Surrogate-model predictions

As on Si's site next to Te on O's site in α-quartz SiO2 was studied in ML-estimated HSE06, where its E_B (neutral) equals 1.45 eV.
Within ML-predicted HSE06, a nearest-neighbor pair of Nb substituting for Hf and C on the Hf site in monoclinic HfO2 (remark: shallow levels aren't counted) is found to have a transition level above valence band (-4/-5) of 5.28 eV.